Estimates from a network trained on simulations for known or invented materials (not simulated directly).

ML-DFT (r2SCAN) run on iron cobalt antimonide FeCoSb (space group P-62m, no. 189) finished: ZPE = 30 meV per atom
ML-DFT (r2SCAN) run on Sb8S3O9 (space group Pm, no. 6) finished: ZPE = 49 meV per atom
ML-DFT (r2SCAN) run on beryllium tin oxide Be6SnO8 (space group Fm-3m, no. 225) finished: ZPE = 102 meV per atom
ML-DFT (r2SCAN) run on Nd2Gd2Be2CN2O7 (space group P1) finished: ZPE = 80 meV per atom
ML-DFT (r2SCAN) run on KNiB5O9 (space group P21/c, no. 14) finished: ZPE = 117 meV per atom
ML-r2SCAN+rVV10 run on YSI (space group Pmmn, no. 59) finished: ZPE = 28 meV per atom
ML-r2SCAN+rVV10 run on Re2O5(SeO4)2 (space group Pba2, no. 32) finished: ZPE = 80 meV per atom
ML-r2SCAN+U run on LaCrSeO6 (space group P-31c, no. 163) finished: ZPE = 73 meV per atom
ML-DFT (r2SCAN) run on calcium magnesium selenide Ca2MgSe3 (space group Immm, no. 71) finished: ZPE = 28 meV per atom
ML-DFT (r2SCAN) run on scandium nickel boride ScNi3B2 (space group P6/mmm, no. 191) finished: ZPE = 57 meV per atom
ML-DFT (r2SCAN) run on strontium titanium germanide SrTi2Ge2 (space group I4/mmm, no. 139) finished: ZPE = 31 meV per atom
ML-DFT (r2SCAN) run on Sc2O2S (space group P63/mmc, no. 194) finished: ZPE = 62 meV per atom
ML-DFT (r2SCAN) run on Mo8Cd3C7 (space group P-6m2) finished: ZPE = 65 meV per atom
ML-r2SCAN+rVV10 run on strontium lutetium protactinium oxide Sr2LuPaO6 (space group P21/c, no. 14) finished: ZPE = 51 meV per atom
ML-DFT (r2SCAN) run on Ag2RhCl6 (space group P-3m1) finished: ZPE = 29 meV per atom
ML-DFT (r2SCAN) run on BaCuTe2O7 (space group Ama2, no. 40) finished: ZPE = 64 meV per atom